Properties predicted by machine learning for real and hypothetical materials.

ML-r2SCAN predicts that monoclinic Ca3In2Ti2 in C2/m has an absorption of a small sphere in water (400 to 700 nm) of 22 μm²/μm³.

ML-r²SCAN+U gives olivine-type CaFeSiO4 a lead of parallel spins over the best other order of -4 meV per magnetic atom.